A fitted model's guesses for known or invented materials:

crystal & space group & method & ΔE to next CB [eV] \\
\hline
Na2PtRh2O6 & C2/m & ML-r2SCAN meta-GGA & 0.26 \\
trigonal Cs$_{3}$Sc(AsO$_{4}$)$_{2}$ & P$\bar{3}$m1 & ML-r2SCAN meta-GGA & 0.49 \\
triclinic C$_{14}$H$_{15}$N$_{3}$ & P$\bar{1}$ & ML-r2SCAN+rVV10 & 0.07 \\
triclinic WP$_{4}$O$_{13}$ & P$\bar{1}$ & ML-r2SCAN+rVV10 & 0.06 \\
Cd4SiCl4 & C2/m & ML-r2SCAN+rVV10 & 1.12 \\
triclinic ordered Mg$_{0.25}$Zn$_{0.25}$Cd$_{0.25}$Hg$_{0.25}$Se & P1 & ML-r2SCAN+rVV10 & 1.83 \\
tetragonal TaCl$_{4}$H & I$\bar{4}$ & ML-r2SCAN+rVV10 & 0.07 \\
triclinic CaAs$_{4}$O$_{11}$ & P$\bar{1}$ & ML-r2SCAN meta-GGA & 1.52 \\